Approximate values from a learned model for real and hypothetical materials (not simulated directly)

We ran ML-r2SCAN+rVV10 on the CuZn(110)/MgSiN₂(100) (β-NaFeO2 type) interface (remark: this method failed a lab check) and found that its interface separation energy is 1.8 J/m².